All values below are estimates from a machine-learned model of what the named method would give, not calculations or measurements. Some random noise has been added.

In this work, the binding energy for neutral defects (> 0 is attractive) for Mo on In's site next to Pd on In's site in bixbyite In2O3 (Ia-3) at the ML-HSE level is 0.0 eV.
The entry for a film of Pd(001) on O-ended PtCoO2(0001) with 11.0 atoms of oxygen per square nanometre at the interface (remark: this method has passed no lab check, and failed one on pairs that react) records the ML-r2SCAN+rVV10 relaxed work of separation as about 0.7 J/m2.
System: an overlayer of W(110) on HfC(001) with oxygen at an areal density of 14.0 nm^-2 at the buried interface (remark: this method has passed no lab check, and failed one on pairs that react); functional: ML-r2SCAN+rVV10; relaxed work of separation (impurity left on the energetically preferred surface): 0.6 J/m2.
With the ML-HSE functional, the binding energy (positive if bound) for neutral defects for Bi on C's site next to O on C's site in 4H-SiC (P63mc) works out to 0.4 eV.
If you need the sequential binding energy (energy with which the preformed neutral cluster holds one further neutral interstitial) for a single silver interstitial held at the dopant-decorated vacancy BeV in diamond cubic Si (Fd-3m), ML-HSE gives 4.3 eV.
The short answer is that the ML-HSE binding energy (neutral pair from neutral constituents, energy released on pairing) for a platinum–ruthenium defect pair (Pt$_{\mathrm{i}}$–Ru$_{\mathrm{Y}}$) in C-type Y$_2$O$_3$ is about 1.7 eV.
Based on ML-HSE, the binding energy of the complex (neutral pair from neutral constituents, isolated defects minus complex) for Br on O's site next to Sr on Ge's site in rutile GeO2 (P42/mnm) is estimated at 3.7 eV.
For the segregation energy for the aluminum interstitial at an interface site in the TiGe2/Ge(111) stack (remark: an idealized interface), the ML-r²SCAN value is about -2.4 eV.
Q: What is the ML-HSE binding energy of the complex for neutral pair from neutral constituents (energy cost of separating the pair) for the Al_i–Bi_In pair in CuAu-type In0.5Ga0.5As (an ordered alloy)? A: 0.3 eV.
For a system consisting of Ta at the Mo position complexed with a Pt interstitial in 2H-MoS2 (P63/mmc, No. 194), the ML-HSE E_bind for neutral defects (energy cost of separating the pair) is 1.3 eV.
With exchange and correlation described by ML-r²SCAN, the interface segregation energy (lowest-energy interface site minus semiconductor bulk site) for one iron atom in an interstitial position at the interface of Mg on Ge(001) (remark: an idealized interface) is -1.8 eV.
The ML-r2SCAN+rVV10 separation energy per unit area (after relaxation, impurity kept on the side that minimizes the energy) for the Ni(111)/Ta-ended tungsten carbide-type TaN(0001) interface after the addition of 9.0 atoms of boron per square nanometre (remark: this method has passed no lab check, and failed one on pairs that react) is about 4.82 J/m2.
Using ML-HSE, we find that the stepwise interstitial binding energy for the tungsten interstitial bound to the dopant-decorated vacancy N4V in silicon (remark: all defects neutral) is 0.14 eV.
For the binding energy (positive if they attract) (between neutral defects) of Co on Si's site next to In on Ge's site in zinc-blende SiGe (F-43m, an ordered alloy), ML-HSE yields 0.2 eV.
Going by ML-r²SCAN, the segregation energy (dopant energy at the best interface site minus that inside the semiconductor) for LaGe on Si(110) with tin substituting for Si at the interface (remark: an idealized interface) should be -0.71 eV.
If ML-r²SCAN is used for the Ta3Sn (relaxed from COD 4123983)/Si(111) interface with an extra copper atom between lattice sites (remark: an idealized interface), the resulting energy of segregation (dopant at the optimal interface site minus dopant in the semiconductor) is -1.74 eV.
The ML-HSE prediction for the Eb (> 0 is attractive) for neutral defects of Re on Zr's site next to Ta on Zr's site in monoclinic ZrO2 (P21/c) is 3.69 eV.
